ML estimates for materials that may not exist (not simulated directly)

Task: estimate the ML-r2SCAN+rVV10 with HSE06 band edges result for δ-NbN (100) on KDyS2 (10-14) (remark: this method failed a lab check; 4f levels left out).
Answer: electron barrier 0.6 eV

Task: estimate the ML-r2SCAN+rVV10 with HSE06 band edges result for the WSi2 (110)–SnSe monolayer interface (remark: this method failed a lab check).
Answer: electron barrier 0.6 eV

Task: estimate the ML-r2SCAN result for a neutral O-site vacancy in Cs2Pb(SeO3)2 [R-3m, no. 166] (O-rich).
Answer: formation energy 2.5 eV

Task: estimate the ML-HSE06 result for GaBi2O6 [P42/mnm].
Answer: predicted band gap 0.0 eV